Machine-learning estimates, not calculations

estimated r2SCAN+rVV10 predicts that Fm-3m Ni(111) on F-43m GaP(110) (remark: this method failed a lab check: work of separation) has a work of separation of 2.6 J/m².
estimated r2SCAN+rVV10 gives I-4 Zr3Te(110) on I41/amd YSi2(001) a work of separation of 3.7 J/m².
estimated r2SCAN+rVV10 gives a rhombohedral RbErO2(10-14)/trigonal La2O3(0001) junction a work of separation of 1 J/m².
estimated r2SCAN+rVV10 gives a tetragonal NbP(101)/hexagonal Dy(0001) junction a work of separation of 3.9 J/m².
estimated r2SCAN+rVV10 gives a cubic Nb3Sn(111)/rhombohedral Th3N4(0001) junction (remark: this method failed a lab check: work of separation) a work of separation of 2.4 J/m².
estimated r2SCAN+rVV10 gives AgMg(110) on VN(110) (rock salt structure) (remark: this method has passed no lab check, and failed one on pairs that react) a work of separation of 2.3 J/m².
estimated r2SCAN+rVV10 gives Cd(0001) on BeO(11−20) (wurtzite structure) (remark: this method failed a lab check: a work of adhesion's change between two substrates) a work of separation of 0.4 J/m².
estimated r2SCAN+rVV10 gives a cubic BaMoO3(111)/SiO2(101) [I-42d] junction (remark: this method failed a lab check: work of separation) a work of separation of 2.7 J/m².
estimated r2SCAN+rVV10 predicts that P4132 Mo3Al2C(110) on R-3m Bi(01-12) has a work of separation of 1.9 J/m².
estimated r2SCAN+rVV10 predicts that an orthorhombic ScSi(001)/trigonal SiO2(10-10) junction (remark: this method failed a lab check: work of separation) has a work of separation of 2.7 J/m².
estimated r2SCAN+rVV10 gives a cubic ZrIr3(111)/hexagonal Nb4AlC3(0001) junction a work of separation of 5.3 J/m².
estimated r2SCAN+rVV10 gives Pm-3m VIr3(111) on R-3m PtCoO2(0001) a work of separation of 6.4 J/m².